Machine-learning estimates, not calculations

zinc-blende SiGe (space group F-43m), W at a Ge site paired with a Be atom at an interstitial site, an ordered alloy by estimated HSE06 → binding energy with the Fermi level at the valence band's top -0.23 eV
bulk 2H-WSe2, In-on-W substitution next to one Sr atom in place of a host W atom by surrogate HSE06 → binding energy (positive if they attract) (In_W(0) + Sr_W(+1) → In_W–Sr_W(+1)) 1.03 eV
bulk 2H-WS2, Cu on the W site next to In on the W site by estimated HSE06 → binding energy (positive if they attract) (Cu_W(0) + In_W(-1) + h⁺ → Cu_W–In_W(0)) 0.42 eV
monoclinic ZrO2, nearest-neighbour configuration of interstitial Cu and Sc occupying one Zr site by ML-HSE06 → binding energy for E_F pinned at mid-gap 0.54 eV
β-Si3N4, single Mn atom replacing Si and Ba substituting for Si side by side by surrogate HSE06 → binding energy (positive if they attract) (between neutral defects) 1.23 eV
cubic diamond (carbon), defect pair of germanium on a lattice site and a vanadium interstitial defect by ML-HSE06 → pairing energy (energy released on pairing) for n-type limit, EF = Ec 1.24 eV
bixbyite Sc2O3, first-neighbour pair formed by the Li_i defect and the Hf_Sc substitutional defect by ML-predicted HSE06 → reaction energy gain for Hf_Sc(+1) + Li_i(+1) → Hf_Sc–Li_i(+2) -0.21 eV
diamond cubic Si (space group Fd-3m), substitutional Pd dopant next to interstitial vanadium by ML-DFT-HSE06 → complex binding energy for Pd<sub>Si</sub><sup>0</sup> + vanadium<sub>i</sub><sup>+</sup> -> (Pd<sub>Si</sub>-vanadium<sub>i</sub>)<sup>+</sup> (positive = bound) 1.26 eV
wurtzite ZnO, Cl_O-I_O pair by surrogate HSE06 → stabilization energy of the pair in Cl_O(+1) + I_O(+1) → Cl_O–I_O(+2) -0.39 eV
wurtzite GaN, Sn occupying one Ga site as a nearest neighbour of Na on the Ga sublattice by ML-HSE06 → binding energy for Na_Ga(0) + Sn_Ga(+1) → Na_Ga–Sn_Ga(+1) 0.26 eV
β-Ga2O3, C_O-Fe_Ga complex by ML-HSE06 → neutral complex dissociation energy 0.02 eV
zinc-blende BAs, As substituting for B immediately neighbouring Al at a site normally held by B by surrogate HSE06 → neutral complex dissociation energy 0.09 eV